Machine-learning estimates, not calculations

Task: estimate the ML-estimated HSE06 result for the As_F-H_i complex in CaF2 (space group Fm-3m) (remark: shallow levels aren't counted).
Answer: location of ε(-1/-3) above the valence band edge 8.12 eV

Q: What does ML-r2SCAN give for the interstitial La atom with charge +3 in zinc-blende ZnTe?
A: The rate-limiting migration barrier is 1.24 eV.

Q: What does estimated HSE06 give for a nearest-neighbor pair of a Ge atom at an interstitial site and Sb in place of one Ge atom in diamond-cubic Ge?
A: The binding energy of the +3 complex is -0.49 eV.

Task: estimate the estimated HSE06 result for the +4 state of C atom at an interstitial site in Al2O3 (space group C2/m) (θ-phase).
Answer: activation energy for migration 1.6 eV